Output of a DFT surrogate for known or invented materials (not first-principles results):

We ran ML-r²SCAN on yttrium oxyorthogermanate [Pnma] and found that its shear modulus is 80 GPa.
When Ca4Si2H6WC13 [I-4] is calculated with ML-HSE06, the estimated band gap is 1.46 eV.
When non-crystalline Ge0.79Y0.17Sc0.04O1.355N0.36 is calculated with an ML model of a learned potential, the density is 4.12 g/cm³.
We ran ML-r²SCAN+rVV10 on amorphous Si86B14 at 1.997 g/cm³ (remark: a learned potential made the glass) and found that its formation energy is 0.37 eV/atom.